Surrogate-model predictions

ML-r²SCAN+rVV10 predicts that Y3Ge4(001) (Cmcm) on top of Cu2CdSiSe4(010) (Pmn21) (remark: this method failed a lab check: work of separation) has a work of interfacial separation of 0.98 J/m2.